| Formula | Space group | Method | Estimated band gap [eV] |
|---|---|---|---|
| BaTl2O4 | P21/m | ML-DFT-r2SCAN | 1.23 |